{"compound": "Rb2LiNpO6", "space_group": "I4/mmm", "method": "ML-r2SCAN shifted to the HSE06 gap", "real part of the refractive index at 589 nm with the electric field perpendicular to c": 2.06}
{"compound": "RbGaPo2", "space_group": "P63/mmc", "method": "ML-r2SCAN shifted to the HSE06 gap + SOC", "real part of the refractive index at 589 nm with the electric field perpendicular to c": 2.94}
{"compound": "tetragonal AsLiNP", "space_group": "P4/nmm, no. 129", "method": "ML-r2SCAN shifted to the HSE06 gap", "real part of the refractive index at 589 nm with the electric field perpendicular to c": 2.98}
{"compound": "rhombohedral In4MgSb4Se", "space_group": "R3m, no. 160", "method": "ML-r2SCAN+rVV10 shifted to the HSE06 gap", "real part of the refractive index at 589 nm with the electric field perpendicular to c": 4.01}